# Approximate values from a learned model

| compound | symmetry | system | method | remark | result |
|---|---|---|---|---|---|
| InTaN2S | P4mm | - | ML-DFT (r2SCAN) | - | electron effective mass 0.34 m_e |
| amorphous Al2O3/crystalline Pt3NbN4 interface | - | - | ML-DFT (r2SCAN) | a learned potential made the glass; this method failed a lab check | Φm,eff 4.83 eV |
| AgInS2 | Pna21 | Mg on In's site | an ML model of the study of a defect (r2SCAN, against HSE06's band edges) | further charges may be stable | defect formation energy at mid-gap under the most favorable growth conditions 0.50 eV |
| amorphous Hf0.56Si0.33Zr0.11O2 | - | - | ML-r2SCAN+rVV10 | a learned potential made the glass | ΔE_form -3.44 eV per atom |
| cubic Sn4P6ON12(110) slab | I-43m | from the bulk band edges | ML-DFT (r2SCAN) | - | IP 5.94 eV |
| Y6GeS4 | Cmcm | - | ML-DFT (r2SCAN) | - | resistivity ρ at 300 K 106 μΩ cm |
| amorphous As57Ge18Se25 | - | - | ML-r2SCAN+rVV10 | a learned potential made the glass | modulus of elasticity in tension 27.3 GPa |
| amorphous La46Ge34Y20 oxynitride with 29% N | - | - | an ML model of a learned potential | - | density ρ 5.38 g/cm^3 |
| hexagonal Cs2Ni3Se4 | P63/mmc | fluorine at the selenium position | ML-r2SCAN+rVV10 with HSE06 band edges | further charges may be stable | ε(1+/0) − Ev 0.68 eV |
| amorphous Si0.39Ti0.33Sc0.28OxNy (N/(N+O) = 0.23) | - | - | an ML model of a learned potential | - | density ρ 3.45 g/cm^3 |
| amorphous As8Sb28Te64 | - | - | ML-r2SCAN+rVV10 | a learned potential made the glass | ΔE_form 0.04 eV per atom |
| amorphous SnO2-WO3-In2O3 (20.2 mol% WO3 and 6.4 mol% In2O3, balance SnO2) | - | - | ML-r2SCAN+rVV10 | a learned potential made the glass | density ρ 6.63 g/cm^3 |
| Sr3Y2P4 | C2/c | - | ML-r2SCAN and r2SCAN+rVV10 | - | ε(0) 20.1 |
| Re(0001) in contact with HfO2(111) (baddeleyite type) | - | - | ML-r2SCAN+rVV10 with HSE06 band edges | - | Schottky barrier Φn 1.85 eV |
| rhombohedral Zr5Fe2Ir6Os2(0001) slab | R3m | - | ML-DFT (r2SCAN) | - | workfunction 3.80 eV |
| MgMn5Cr(PO4)6 | P1 | - | ML-hybrid DFT (HSE06) | - | clamped-ion dielectric permittivity ε(∞) 3.28 |